Surrogate-model predictions

| Compound | Symmetry | Case | Theory | Remark | Charge transition level (+4/+2) below the conduction band minimum [eV] |
|---|---|---|---|---|---|
| monoclinic HfO2 | P21/c | nearest-neighbour pair of the O_i defect and one Hf atom in place of a host O atom | ML-HSE06 | shallow levels aren't counted | 3.16 |